# Learned estimates of DFT results (not simulated directly)

Ba2HgIrO6 (space group No. 225) / ML-hybrid DFT (HSE06) / estimated energy band gap 1.5 eV